Rough figures, taken from calculations and perturbed at random

4H-SiC, P_Si substitutional defect adjacent to one Mg atom in place of a host Si atom by approximate HSE06 => binding energy (positive if they attract) (Mg_Si(-1) + P_Si(+1) → Mg_Si–P_Si(0)) 0.65 eV
hexagonal La2O3, K interstitial, q = +1 by approximate HSE06 => migration enthalpy (within the (0 0 1) plane) 1.49 eV
zinc-blende GaAs (space group F-43m), Si atom occupying a Ga site beside As at a Ga site by approximate HSE06 => binding energy evaluated at mid-gap -0.2 eV
β-Si3N4, boron at a silicon site next to the nitrogen vacancy by approximate HSE06 => binding energy of the +2 complex 4.12 eV
polar orthorhombic HfO2, Sr replacing a Hf atom next to Sr on the Hf site by approximate HSE06 => binding energy (positive if they attract) (Sr_Hf(-2) + Sr_Hf(-2) → Sr_Hf–Sr_Hf(-4)) -0.5 eV
ZrSiO4 (space group I41/amd), W interstitial, q = +6, zircon-type by approximate r2SCAN => migration barrier (along [0 0 1]) 1.57 eV
θ-Al2O3, Mn(i)(0), unpaired electrons: 3 by approximate r2SCAN => migration barrier (along [0 1 0]) 0.43 eV
wurtzite AlN, vacancy left by a missing Al atom and the Ca-on-Al substitution on neighbouring sites by approximate HSE06 (remark: Ca_Al–v_Al(+2) can rearrange into a lower defect; the host may rearrange around Ca_Al–v_Al(+2); Ca_Al–v_Al can rearrange into a lower defect; v_Al can rearrange into a lower defect) => binding energy (positive if they attract) (Ca_Al(+1) + v_Al(+1) → Ca_Al–v_Al(+2)) 2.11 eV
quartz-type GeO2, hydrogen interstitial next to an extra, interstitial hydrogen atom by approximate HSE06 => binding energy when E_F lies at mid-gap -0.94 eV
HfZrO4 (space group Pc), Ga on the Hf sublattice directly beside one Ta atom in place of a host Hf atom, an ordered alloy by approximate HSE06 => location of ε(+1/0) above the valence band edge 0.5 eV
β-Ga2O3 (space group C2/m), C on O's site next to Fe on Ga's site by approximate HSE06 => binding energy (positive if they attract) (C_O(+3) + Fe_Ga(0) → C_O–Fe_Ga(+3)) 1.18 eV
wurtzite GaN, Fe at a site normally held by Ga adjacent to the N_i defect by approximate HSE06 => transition level below conduction band (+1/0) 1.18 eV
BN, mobile interstitial Hf [+2], hexagonal, unpaired electrons: 2 by approximate r2SCAN => migration barrier (within the (0 0 1) plane) 1.02 eV
monoclinic ZrO2, F atom at an interstitial site in the -1 charge state by approximate r2SCAN (remark: The lowest form's or the saddle's largest moves, in the smaller cell and then in HSE06, add up to over 0.8 Å, so HSE06's value is less sure) => migration barrier (within the (1 0 0) plane) 1.83 eV
c-In2O3, nearest-neighbour configuration of an empty In lattice site and Si occupying one In site by approximate HSE06 (remark: the host may rearrange around Si_In–v_In(+1)) => binding energy (attraction positive) for Si_In(+1) + v_In(0) → Si_In–v_In(+1) 1.14 eV
bulk 2H-MoS2, complex of a Re atom occupying a Mo site and the S vacancy by approximate HSE06 (remark: the donor level of Re_Mo is probably too deep) => binding energy associated with Re_Mo(+1) + v_S(-1) → Re_Mo–v_S(0) 0.96 eV
Si2N2O (space group Cmc21), complex of the N vacancy and a Si vacancy by approximate HSE06 (remark: v_N–v_Si(-1) can rearrange into a lower defect; v_N–v_Si can rearrange into a lower defect) => transition level above valence band (0/-1) 2.47 eV
diamond cubic Si (space group Fd-3m), C occupying one Si site next to a single N interstitial by approximate HSE06 => transition level for 0/-1 relative to the VBM 1.27 eV
wurtzite ZnO (space group P63mc), complex of a Mg atom occupying a Zn site and Na on the Zn site by approximate HSE06 (remark: a level of Mg_Zn–Na_Zn(0) may be missing; a level of Na_Zn may be missing) => binding energy in the neutral charge state -0.08 eV
alpha-quartz SiO2, complex of Sn on the Si site and a H interstitial by approximate HSE06 => binding energy (positive if they attract) (between neutral defects) 2.33 eV
2H-WSe2 (space group P63/mmc), complex of a P atom occupying a Se site and a H interstitial by approximate HSE06 => complex binding energy with E_F at the valence band's top 1.01 eV
HfSiO4 (space group I41/amd), Ga_int(+1), zircon-type by approximate r2SCAN => rate-limiting migration barrier (along [0 0 1]) 0.06 eV